# Values estimated by a neural network for possibly hypothetical materials (not calculations)

ML-r2SCAN run on Si-Al-La-O-N glass (cation ratio Si:Al:La = 61:20:19, N/(N+O) = 0.48) (remark: a learned potential made the glass) finished: DC dielectric constant = 11.5
ML-r2SCAN+rVV10 run on orthorhombic WNiAlTaO₈ [Pnna] finished: effective hole mass = 3.5 m₀
ML-PBEsol run on cubic Pd₃CSi₄ [Im-3m], (211) surface finished: work function Φ = 4.77 eV
ML-r2SCAN run on monoclinic Si₉Ge₃Se₈O₄ [Pm], (100) surface finished: valence band maximum below the vacuum level = 5.29 eV
ML-r2SCAN+rVV10 run on orthorhombic BiCs₃Te₃ [Pnma] finished: κL (avg., isotopically pure, 300 K, r2SCAN-BTE) = 0.251 W m-1 K-1
ML-r2SCAN run on monoclinic Ga₆Nb₆Lu₂O₂₁ [C2/m] finished: static dielectric constant κ = 19.0
ML-r2SCAN run on tetragonal Sr₂SiO₃F₂ [I4/m] (remark: without LO-TO splitting) finished: highest optical phonon frequency at Γ = 981 cm-1
ML-r2SCAN with HSE06's shift run on silicon germanium zirconium oxide glass (Ge/(Si+Ge+Zr) = 0.19, Zr/(Si+Ge+Zr) = 0.1) (remark: a learned potential made the glass; this method failed a lab check) finished: predicted Tauc gap = 6.15 eV
ML-r2SCAN run on monoclinic yttrium disilicate [P2₁/c], neutral missing Si atom (VSi), under silicon-rich conditions finished: ΔEf = 13.62 eV
ML-r2SCAN run on tetragonal SnAl₂Se [I-42d] (remark: without LO-TO splitting) finished: highest optical phonon frequency at Γ = 359 cm-1
ML-r2SCAN+rVV10 with HSE06 band edges run on I4/mcm Co2B(110) on R-3m GeSb2Te4(0001) (remark: this method failed a lab check) finished: barrier height ΦBn = 0.01 eV
ML-r2SCAN run on scheelite scandium phosphate, scandium–phosphorus anti-site defect pair, charge: 0 finished: energy required to interchange two atoms on nearby lattice sites = 4.79 eV